Surrogate-model predictions

Zr5Ge3 (10-10) on SrHfO3 (010)
functional: ML-predicted r²SCAN+rVV10
remark: this method failed a lab check: work of separation
work of interfacial separation: 1.87 J/m2

PaN (111) on tetragonal GeO2 (101)
functional: ML-predicted r²SCAN+rVV10
remark: this method failed a lab check: work of separation
work of interfacial separation: 7.09 J/m2

FeRh (110) on TiSi2 (001) [Fddd]
functional: ML-predicted r²SCAN+rVV10
work of interfacial separation: 3.72 J/m2

VRh3 (111) on hexagonal C (0001)
functional: ML-predicted r²SCAN+rVV10
work of interfacial separation: 0.69 J/m2

Ru (0001) on NbIr (101)
functional: ML-predicted r²SCAN+rVV10
work of interfacial separation: 5.08 J/m2

Mo3Ge (110) on Mo2C (010)
functional: ML-predicted r²SCAN+rVV10
work of interfacial separation: 5.35 J/m2

WSi2 (110) on K3Bi (0001)
functional: ML-predicted r²SCAN+rVV10
remark: this method failed a lab check: work of separation
work of interfacial separation: 0.85 J/m2

Ni3Ge (100) on SrRuO3 (010)
functional: ML-predicted r²SCAN+rVV10
work of interfacial separation: 3.73 J/m2

PtP2 (100) on ZnGa2O4 (100)
functional: ML-predicted r²SCAN+rVV10
work of interfacial separation: 2.41 J/m2

R-3c Ba3W2O9(01-12) on Pm-3m BaSnO3(110)
functional: ML-predicted r²SCAN+rVV10
work of interfacial separation: 1.15 J/m2

cubic CdS (110) on B6P (10-11)
functional: ML-predicted r²SCAN+rVV10
work of interfacial separation: 1.78 J/m2

R-3m PdCoO2(0001) on Pm-3m YAg(110)
functional: ML-predicted r²SCAN+rVV10
work of interfacial separation: 5.1 J/m2

GaSb (100) on Sr2In2O5 (100)
functional: ML-predicted r²SCAN+rVV10
work of interfacial separation: 2.95 J/m2

TiSi2 (010) [Fddd] on BaGeO3 (001)
functional: ML-predicted r²SCAN+rVV10
remark: this method failed a lab check: work of separation
work of interfacial separation: 0.93 J/m2

FeRh (100) on HoTe (100)
functional: ML-predicted r²SCAN+rVV10
work of interfacial separation: 2.47 J/m2

P-3m1 BaMg2Sb2(0001) on F-43m InAs(110)
functional: ML-predicted r²SCAN+rVV10
work of interfacial separation: 0.69 J/m2